Neural-network predictions for possibly hypothetical materials (not first-principles results):

| Crystal | Space group | Functional | Remark | Predicted minimum direct band gap [eV] |
|---|---|---|---|---|
| Rb3P | P63cm | ML-HSE06 | - | 0.69 |
| La₂MgSiO₆ | #148 | ML-HSE06 | - | 5.94 |
| Ba₂ScHO₃ | #12 | ML-GW (G0W0@r2SCAN) | - | 5.61 |
| MnCa₂Se₃ | #62 | ML-HSE06 | - | 2.82 |
| Ba3ZnCd2Sb4 | I4/m | ML-HSE06 | - | 0.52 |
| ZrTiTeSF₄ | #174 | ML-HSE06 | - | 1.50 |
| K₂ScPu₃O₁₂ | #166 | ML-HSE06 | - | 2.35 |
| SrTl6Se2I4 | P1 | ML-r2SCAN+rVV10 | - | 1.98 |
| Rb3RuCl6 | P-31c | ML-r2SCAN+rVV10 | - | 0.54 |
| TiB2O5 | Pbcn | ML-HSE06 | - | 4.36 |
| BeTiBr4 | Cmcm | ML-r2SCAN+U+rVV10 | - | 2.23 |
| PbGd₈O₁₃ | #12 | ML-r²SCAN | - | 3.03 |
| CuZrPSe₅ | #12 | ML-HSE06 | - | 1.49 |
| Mn₂P₁₄SeO₂₉ | #161 | ML-r2SCAN+U | - | 4.13 |
| KAgIn₂F₈ | #97 | ML-HSE06 | - | 3.48 |
| RbNaAgSb | #11 | ML-HSE06 | - | 1.47 |
| GaPaGeO₆ | #163 | ML-HSE06 | - | 4.79 |
| Gd₃AuO₆ | #2 | ML-r2SCANh | - | 3.31 |
| Sr₂BiVO₆ | #36 | ML-r²SCAN | - | 3.39 |
| Gd₇ScGe₆O₂₄ | #146 | ML-HSE06 | - | 5.79 |
| LiKPuBr6 | P-31c | ML-HSE06 | - | 2.21 |
| Sr2Al3Si3O13 | C2 | ML-r²SCAN | - | 0.95 |
| H₁₈Au₂C₂₄I₃N₆Cl₃ | #6 | ML-HSE06 | - | 1.86 |
| BaBiO₂Br | #63 | ML-HSE06 | - | 4.42 |
| RaPa₂ZnBi₂Se₁₀ | #29 | ML-r2SCAN+rVV10 | - | 1.11 |
| BeFeSe₂ | #92 | ML-r2SCAN+U | - | 1.51 |
| Na₄Nd₄Mn₄NiO₁₆ | #100 | ML-r2SCAN+U | 4f levels left out | 0.68 |
| Al₃H₄Cl₅ | #15 | ML-HSE06 | - | 5.95 |
| Mg₉As₂Se₆ | #63 | ML-HSE06 | - | 2.25 |
| K₂PbCu(NO₂)₆ (potassium lead copper nitrite) | #69 | ML-r²SCAN | - | 0.60 |
| Fr2Al2As2O7 | Imm2 | ML-r²SCAN | - | 4.24 |
| K2Na4RaSr2O6 | P-3m1 | ML-r2SCAN+rVV10 | - | 2.62 |